ML estimates for real and hypothetical materials.

HfNi2Ga on Si(001) was studied in ML-r²SCAN with HSE06 band edges (remark: this method failed a lab check), where its electron barrier height equals 0.40 eV. Within ML-r²SCAN with HSE06 band edges, a LaSi/AlSb(001) Schottky junction (remark: this method failed a lab check) is found to have an electron barrier height of 0.61 eV. Nb2AlC on AlGaN2(000-1) was studied in ML-r²SCAN with HSE06 band edges (remark: this method failed a lab check), where its electron barrier height equals 1.90 eV. Within ML-r²SCAN with HSE06 band edges, a Zr6FeAl2/ZnSe(001) Schottky junction (remark: this method failed a lab check) is found to have an electron barrier height of 0.83 eV. an ErAs/Si(110) Schottky junction, with Mg segregation was studied in ML-r²SCAN with HSE06 band edges (remark: this method failed a lab check; 4f levels left out), where its electron barrier height equals 0.53 eV. Within ML-r²SCAN with HSE06 band edges, ScAl3 on c-BN(110) (remark: this method failed a lab check) is found to have an electron barrier height of 2.67 eV. a ScRu/AlGaSb2(110) Schottky junction was studied in ML-r²SCAN with HSE06 band edges (remark: this method failed a lab check), where its electron barrier height equals 0.36 eV. a LaZn5/Ge(001) Schottky junction was studied in ML-r²SCAN with HSE06 band edges (remark: this method failed a lab check), where its electron barrier height equals 0.36 eV. a Ti3Ir/SiGe(001) Schottky junction was studied in ML-r²SCAN with HSE06 band edges (remark: this method failed a lab check), where its electron barrier height equals 0.48 eV. Within ML-r²SCAN with HSE06 band edges, a Pd2Ge/AlN(000-1) Schottky junction (remark: this method failed a lab check) is found to have an electron barrier height of 3.66 eV. a PtAl2/InAlAs2(110) Schottky junction was studied in ML-r²SCAN with HSE06 band edges (remark: this method failed a lab check), where its electron barrier height equals 0.53 eV. a Zr5Pb3/Ge(110) Schottky junction was studied in ML-r²SCAN with HSE06 band edges (remark: this method failed a lab check), where its electron barrier height equals 0.54 eV. a WIr/AlN(10-10) Schottky junction was studied in ML-r²SCAN with HSE06 band edges (remark: this method failed a lab check), where its electron barrier height equals 2.99 eV. Within ML-r²SCAN with HSE06 band edges, a LaRh2/AlGaN2(0001) Schottky junction (remark: this method failed a lab check) is found to have an electron barrier height of 1.37 eV. a Hf5Si3/Si(111) Schottky junction, with Ir segregation was studied in ML-r²SCAN with HSE06 band edges (remark: this method failed a lab check), where its electron barrier height equals 0.47 eV. a RhSb/diamond(111) Schottky junction was studied in ML-r²SCAN with HSE06 band edges (remark: this method failed a lab check), where its electron barrier height equals 4.17 eV.